Estimates from a network trained on simulations

According to an ML model of the study of a defect (r²SCAN+rVV10, against HSE06's band edges), interstitial H in Pb26HgS27 (Fm-3m) (remark: further charges may be stable) has a defect's formation energy in mid-gap, under the growth that favours it of 1.20 eV. At the ML-r²SCAN+rVV10 level, KCoSe4 (P21/c) shows an electron effective mass of 1.54 m_e. At the ML-DFT-r2SCAN level, the (031) surface plane of Nd2CrSbO7 (Imma) (remark: 4f levels left out) shows an ionization potential of 4.53 eV. According to ML-RPBE, the (102) surface plane of AgSbTe2 (P4/mmm) has an adsorption energy of COOH by RPBE of 0.30 eV. According to ML-r²SCAN+U, Y2Bi4O8Te (P4/mmm) has a formation energy of -2.09 eV/atom. According to an ML model of a learned potential, amorphous TeAlScOxNy (Te:Al:Sc = 48:42:10, O:N = 74:26) has a density of 4.25 g/cm³. According to ML-r²SCAN+rVV10, amorphous La40Bi33Ti17Mg10 oxide (remark: a learned potential made the glass) has a density of 6.59 g/cm³. According to ML-r²SCAN+U and HSE06, Mg14ZnGeO16 (C2/m) has an electronic permittivity of 3.32.